Compound  Theory  Remark  Electron Schottky barrier [eV]
CaAg on AlGaN2(0001)  ML-r²SCAN with HSE06 band edges  this method failed a lab check  1.4
La3In/H-terminated diamond(001)  ML-r²SCAN with HSE06 band edges  this method failed a lab check  3.7
ScCu on SiGe(110)  ML-r²SCAN with HSE06 band edges  this method failed a lab check  0.5
dicobalt silicide/SiGe(001)  ML-r²SCAN with HSE06 band edges  this method failed a lab check  0.7
MgCu2/3C-SiC(001)  ML-r²SCAN with HSE06 band edges  this method failed a lab check  0.5
Y2In/silicon(001)  ML-r²SCAN with HSE06 band edges  this method failed a lab check  0.1
Pt3Sn/gallium antimonide (110)  ML-r²SCAN with HSE06 band edges  this method failed a lab check  0.4
Zr2Ni/CdZnTe2(110)  ML-r²SCAN with HSE06 band edges  this method failed a lab check  0.4
osmium/4H-SiC(0001)  ML-r²SCAN with HSE06 band edges  this method failed a lab check  2.1
Pd3P/silicon(110)  ML-r²SCAN with HSE06 band edges  this method failed a lab check  0.6
hafnium nitride/beryllium telluride (001)  ML-r²SCAN with HSE06 band edges  this method failed a lab check  1.9
platinum dialuminide/InAlAs2(001)  ML-r²SCAN with HSE06 band edges  this method failed a lab check  0.6
YRh/cadmium selenide (0001)  ML-r²SCAN with HSE06 band edges  this method failed a lab check  -0.5
CuAl/silicon(001)  ML-r²SCAN with HSE06 band edges  this method failed a lab check  0.5
TiRe/AlGaN2(000-1)  ML-r²SCAN with HSE06 band edges  this method failed a lab check  1.7
ZrOs2/zinc oxide (000-1)  ML-r²SCAN with HSE06 band edges  this method failed a lab check  0.2
RhBi2/Ga2AsSb(110)  ML-r²SCAN with HSE06 band edges  this method failed a lab check  0.2
La3Sn7/6H-SiC(000-1)  ML-r²SCAN with HSE06 band edges  this method failed a lab check  2.2
PdTe on InGaP2(001)  ML-r²SCAN with HSE06 band edges  this method failed a lab check  1.1
Zr5Ge3 on β-Ga2O3(-201)  ML-r²SCAN with HSE06 band edges  this method failed a lab check  -0.2
Er2Pt/c-BN(001)  ML-r²SCAN with HSE06 band edges  this method failed a lab check; 4f levels left out  3.5
LaZn5 on β-Ga2O3(-201)  ML-r²SCAN with HSE06 band edges  this method failed a lab check  -0.2
ZrGa2/gallium nitride (000-1)  ML-r²SCAN with HSE06 band edges  this method failed a lab check  0.7
Pt3In/silicon(111), with segregated O  ML-r²SCAN with HSE06 band edges  this method failed a lab check  0.7
PtSb/β-Ga2O3(100)  ML-r²SCAN with HSE06 band edges  this method failed a lab check  1.0
ytterbium/β-Ga2O3(001)  ML-r²SCAN with HSE06 band edges  this method failed a lab check  -0.1
Lu3Si5/diamond(110)  ML-r²SCAN with HSE06 band edges  this method failed a lab check  4.3
palladium ditelluride/InAlP2(110)  ML-r²SCAN with HSE06 band edges  this method failed a lab check  1.2
Ti2Pd3/gallium nitride (0001)  ML-r²SCAN with HSE06 band edges  this method failed a lab check  0.6
cobalt disilicide/β-Ga2O3(-201)  ML-r²SCAN with HSE06 band edges  this method failed a lab check  -0.1
Pd3Sn/3C-SiC(001)  ML-r²SCAN with HSE06 band edges  this method failed a lab check  0.7
PdCu/AlGaN2(0001)  ML-r²SCAN with HSE06 band edges  this method failed a lab check  1.9